Machine-learning estimates, not calculations

According to surrogate r2SCAN+rVV10, NdMg2(111) (Fd-3m)/K2PdCl6(111) (Fm-3m) (remark: this method failed a lab check: work of separation) has an interfacial work of separation of 2.53 J m⁻².

At the surrogate r2SCAN+rVV10 level, Fm-3m PtSn2(110) on Pm-3m LaZn(110) shows an interfacial work of separation of 2.04 J m⁻².